Bi (0001)/Hf-ended SrHfO3 (010) interface | ML-r2SCAN+rVV10 (remark: this method failed a lab check) | W_sep 0.44 J/m2
CdGeN2 (space group I-42d, tetragonal), cadmium–germanium anti-site defect pair, charge: 0 | ML-r2SCAN+rVV10 | E_f (close antisite pair) 4.07 eV
In4SnTe7 (indium tin telluride) (space group Pc, monoclinic) | ML-HSE06 hybrid DFT | estimated bandgap 1.66 eV
BaPuO3 (space group Pnma), (101) surface | an ML model of the study of adsorption in HSE06 (starting from r2SCAN's structures) | Ead of F using HSE06 -0.83 eV
AlInGa4P6 (aluminum indium gallium phosphide) (space group Cc, monoclinic), Y at the In position (YIn) | an ML model of the study of a defect (r2SCAN+rVV10, against HSE06's band edges) (remark: further charges may be stable) | formation energy of the defect with the Fermi level at mid-gap, under growth conditions that favour it 2.07 eV
BScSi(10-12) (space group P-6m2, hexagonal) | ML-r2SCAN meta-GGA | work function Φ 3.88 eV
bilayer Ti2PdTe6 | ML-r2SCAN+rVV10 (remark: this method failed a lab check) | work of separation W_sep 0.372 J/m2
amorphous Al–Sr–Hf–Zr–O (20.3 at.% Al, 11.8 at.% Sr, 6.1 at.% Hf, 2.4 at.% Zr and 59.3 at.% O) | ML-r2SCAN with HSE06's shift (remark: a learned potential made the glass; this method failed a lab check) | estimated band gap energy by the Tauc method 5.58 eV
As2B4O15Pb3Tl (space group C2, monoclinic) | ML-r2SCAN meta-GGA | ΔHf -1.84 eV/atom
AlP (110) with a CuRhO2 (10-14) overlayer | ML-r2SCAN+rVV10 with HSE06 band edges | valence-band offset (film minus the substrate) -0.01 eV
CoPd6Ru3Si3(20-1) (space group P2_1/m, monoclinic) | ML-r2SCAN meta-GGA | work function Φ 4.77 eV
amorphous Hf–Al–Si–O–N (21.7 at.% Hf, 8.5 at.% Al, 6.6 at.% Si, 50.5 at.% O and 12.6 at.% N) | ML-r2SCAN+rVV10 (remark: a learned potential made the glass) | Young's modulus 148 GPa
Yb3Ge5/c-BN (001) stack | ML-r2SCAN with HSE06 band edges (remark: this method failed a lab check) | n-type barrier height 3.42 eV
AlNi2MoO6 (aluminum nickel molybdenum oxide) (space group R3, rhombohedral), evaluated at temperature T = 300 K | ML-r2SCAN+U | lattice contribution to thermal conductivity in the isotopically pure limit 10.0 W/m·K
In0.3125Al0.4375Ga0.25N/In0.1875Al0.6875Ga0.125N interface, pseudomorphic on ZnO(10−10) | ML-HSE06 + SOC (remark: this method failed a lab check) | conduction-band offset (second layer minus the first layer) 0.53 eV
amorphous Ta0.9La0.1O1.75N0.44 on InGaSb2 | ML-r2SCAN with hybrid band edges (remark: a learned potential made the glass; this method failed a lab check) | conduction-band offset (insulator minus the semiconductor) 1.76 eV